amorphous arsenic-tellurium-sulfur (9 at.% As, 31 at.% Te and 60 at.% S) | ML-DFT-r2SCAN (remark: a learned potential made the glass) | static relative permittivity 15